Machine-learning estimates, not calculations

Q: What does surrogate r2SCAN+rVV10 give for Pd-terminated PdCoO2 (0001) (delafossite structure) covered by Ca (111) (remark: this method has passed no lab check, and failed one on pairs that react)?
A: The work of separation is 3.45 J/m2.

Q: What does surrogate r2SCAN+rVV10 give for an YAg (100) (Pm-3m)/Pd3Te2 (010) (Cmcm) junction?
A: The work of separation is 3.47 J/m2.

Q: What does surrogate r2SCAN+rVV10 give for Fm-3m Pt(100) on Fd-3m HfW2(111)?
A: The work of separation is 6.77 J/m2.

Q: What does surrogate r2SCAN+rVV10 give for a HfMo2 (100) (Fd-3m)/CaI2 (0001) (P-3m1) junction (remark: this method failed a lab check: work of separation)?
A: The work of separation is 0.59 J/m2.

Q: What does surrogate r2SCAN+rVV10 give for a Co2MnSi (111) (Fm-3m)/NaHoS2 (0001) (R-3m) junction (remark: this method failed a lab check: work of separation)?
A: The work of separation is 1.28 J/m2.

Q: What does surrogate r2SCAN+rVV10 give for a Bi2Ru2O7 (100) (Fd-3m)/HfMo2 (100) (Fd-3m) junction?
A: The work of separation is 5.43 J/m2.

Q: What does surrogate r2SCAN+rVV10 give for a Cu2CdSiTe4 (110) (I-42m)/CuI (110) (F-43m) junction?
A: The work of separation is 0.52 J/m2.

Q: What does surrogate r2SCAN+rVV10 give for Imma MgB7(010) on F-43m CdS(110)?
A: The work of separation is 2.39 J/m2.

Q: What does surrogate r2SCAN+rVV10 give for a Ta2AlC (0001) (P63/mmc)/Ti2O (01-11) (P-3m1) junction?
A: The work of separation is 4.34 J/m2.

Q: What does surrogate r2SCAN+rVV10 give for a CoSi (111) (P213)/TiB2 (0001) (P6/mmm) junction?
A: The work of separation is 5.63 J/m2.

Q: What does surrogate r2SCAN+rVV10 give for NiGe (210) (MnP structure) covered by AgMg (110) (remark: this method has passed no lab check, and failed one on pairs that react)?
A: The work of separation is 2.09 J/m2.

Task: estimate the surrogate r2SCAN+rVV10 result for a LiGa (111) (Fd-3m)/BaMg2P2 (0001) (P-3m1) junction (remark: this method failed a lab check: work of separation).
Answer: work of separation 1.3 J/m2

Q: What does surrogate r2SCAN+rVV10 give for a ScAl3 (100) (Pm-3m)/SnF3 (100) (Fm-3m) junction (remark: this method failed a lab check: work of separation)?
A: The work of separation is 1.43 J/m2.

Q: What does surrogate r2SCAN+rVV10 give for a CuAl2 (110) (I4/mcm)/ZrSi (111) (Cmcm) junction?
A: The work of separation is 2.22 J/m2.

Q: What does surrogate r2SCAN+rVV10 give for Cmcm YSi(001) on P-3m1 PtTe2(0001)?
A: The work of separation is 1.04 J/m2.

Task: estimate the surrogate r2SCAN+rVV10 result for a K (110) (Im-3m)/ZrW2 (110) (Fd-3m) junction.
Answer: work of separation 1.13 J/m2

Q: What does surrogate r2SCAN+rVV10 give for a Rh (111) (Fm-3m)/SrHCl (001) (P4/nmm) junction (remark: this method failed a lab check: work of separation)?
A: The work of separation is 0.65 J/m2.

Task: estimate the surrogate r2SCAN+rVV10 result for a NbIr3 (110) (Pm-3m)/Hf3Ge (110) (P42/n) junction.
Answer: work of separation 6.39 J/m2

Q: What does surrogate r2SCAN+rVV10 give for a PdGe (011) (Pnma)/V (111) (Im-3m) junction?
A: The work of separation is 4.03 J/m2.

Task: estimate the surrogate r2SCAN+rVV10 result for Pm-3m NdHg(110) on P4/mmm FePt(001).
Answer: work of separation 3.32 J/m2

Task: estimate the surrogate r2SCAN+rVV10 result for a P (010) (Cmce)/Si3Ge (110) (P-4m2) [diamond structure (100)] junction.
Answer: work of separation 0.8 J/m2

Q: What does surrogate r2SCAN+rVV10 give for a SrMg2Bi2 (0001) (P-3m1)/RbLuSe2 (10-14) (R-3m) junction?
A: The work of separation is 0.67 J/m2.

Q: What does surrogate r2SCAN+rVV10 give for Hf-terminated HfB2 (0001) (aluminium diboride structure) covered by Rh (111) (remark: this method has passed no lab check, and failed one on pairs that react)?
A: The work of separation is 6.13 J/m2.

Task: estimate the surrogate r2SCAN+rVV10 result for Im-3m Nb(110) on Pnma SrCaSi(100) (remark: this method failed a lab check: work of separation).
Answer: work of separation 1.3 J/m2

Q: What does surrogate r2SCAN+rVV10 give for P63/mmc BaAgP(0001) on P3121 Se(10-10)?
A: The work of separation is 1.02 J/m2.

Task: estimate the surrogate r2SCAN+rVV10 result for a CuI (110) (F-43m)/NaBr (100) (Fm-3m) junction.
Answer: work of separation 0.21 J/m2

Task: estimate the surrogate r2SCAN+rVV10 result for a ZrGe (001) (Pnma)/TiO (001) (C2/m) junction.
Answer: work of separation 2.27 J/m2

Q: What does surrogate r2SCAN+rVV10 give for Pm-3m SrMg(100) on Fm-3m Pt(100)?
A: The work of separation is 4.37 J/m2.

Q: What does surrogate r2SCAN+rVV10 give for P63/mmc RhTe(10-11) on R-3m Ba2PCl(01-12) (remark: this method failed a lab check: work of separation)?
A: The work of separation is 0.81 J/m2.

Q: What does surrogate r2SCAN+rVV10 give for CuPd(110) on BaF2(111) (fluorite structure) (remark: this method failed a lab check: a work of adhesion's change between two substrates)?
A: The work of separation is 0.63 J/m2.

Q: What does surrogate r2SCAN+rVV10 give for a Pd3B (010) (Pnma)/LaAlO3 (0001) (R-3c) junction (remark: this method failed a lab check: work of separation)?
A: The work of separation is 1.24 J/m2.

Q: What does surrogate r2SCAN+rVV10 give for a CrO2 (100) (P42/mnm)/Ca4Al6O13 (100) (I-43m) junction (remark: this method failed a lab check: work of separation)?
A: The work of separation is 1.34 J/m2.